Approximate values: calculated results with some random noise added.

The trap level Et − Ev (+1/0) for the phosphorus-vacancy pair (P_Si–V_Ge) in zinc-blende Si0.5Ge0.5 (F-43m, chemically ordered alloy) (remark: P_Si–v_Ge(+1) can rearrange into a lower defect; P_Si–v_Ge(0) can rearrange into a lower defect; at or just beyond a band edge in HSE06), according to approximate r2SCAN, is -0.5 eV.
Going by approximate r2SCAN, the ΔE relative to the closest pair (lowest found, q = -1, d = 4.18 Å) for the carbon-tantalum pair (C_O–Ta_Hf) in HfO2 (Pca2_1) should be about 1.1 eV.
Density functional theory with approximate PBE0 puts the trap level Et − Ev (-1/-2) for the germanium-vacancy pair (Ge_Si–V_Si) in beta-Si3N4 (remark: Ge_Si–v_Si can rearrange into a lower defect) at about 2.25 eV.
If you need the 2D migration barrier in the (0 0 1) plane for Au_i migration in bulk 2H-WS2 (P6_3/mmc, q = +1) (remark: r2SCAN's barrier changed by -0.10 eV from the smaller supercell to the larger, so it may not be converged in the cell's size), approximate r2SCAN gives about 0.41 eV.
System: 1L-BiTeBr/1L-PtSe2 (remark: this method failed a lab check: barrier for holes); functional: approximate r2SCAN+rVV10 with HSE06 band edges; valence band discontinuity ΔEv (positive if higher in the bottom layer): about 1.58 eV.
Approximate HSE06 | the interface of GaP grown on (001) silicon | conduction band discontinuity ΔEc (positive if higher in GaP) | about 0.4 eV
The max. ETS over solute jumps for migration of the S_O–V_O pair in ZnO (q = 0) (remark: In r2SCAN, at the highest saddle, a mostly filled level lies 0.18 eV above the host's conduction edge, so with that method's gap the defect may not hold this charge there), according to approximate HSE06, is about 2.23 eV.
Approximate r2SCAN+rVV10 with HSE06 band edges puts the conduction band discontinuity ΔEc (positive if higher in the top layer) for 1L-MgAl2S4/1L-ZrNCl at about 1.8 eV.
Method: approximate r2SCAN; property: metastable trap level Et − Ev (-3/-4); structure: the tungsten-yttrium pair (W_Hf–Y_Hf) in ordered Hf0.5Zr0.5O2 (Pc, chemically ordered alloy) (remark: some electrons of W_Hf–Y_Hf(-4) may be the host's own); value: about 4.2 eV.
For S_i migration in rhombohedral LiTaO3 (R3c, q = -2) (remark: In r2SCAN a form with the displaced host atom further from the guest, or the host further rearranged, lies up to 0.3 eV below the lowest compact form; The lowest form's or the saddle's largest moves, in the smaller cell and then in HSE06, add up to over 0.8 Å, so HSE06's value is less sure), we find the approximate HSE06 migration barrier along [1 -1 -1] to be 1.27 eV.
The approximate HSE06 number for the complex binding energy (> 0 is attractive) for neutral pair from neutral constituents of the zirconium-oxygen pair (Zr_Si–O_i) in alpha-quartz SiO2 is about 0.40 eV.
The complex binding energy (> 0 is attractive) for neutral pair from neutral constituents for the tin-titanium pair (Sn_In–Ti_In) in bixbyite In2O3 (Ia-3), according to approximate HSE06, is -0.4 eV.
Checked the approximate r2SCAN complex binding energy (> 0 is attractive) for Ca_Ga[-1] + N_O[0] ⇌ (Ca_Ga-N_O)[-1] for Ca on Ga's site next to N on O's site in beta-Ga2O3 (C2/m) and got about -0.6 eV.
In approximate r2SCAN, the per-defect segregation energy associated with a (31-40) ruthenium grain boundary in its second structural form with C occupying the spacious substitutional site is 0.6 eV.
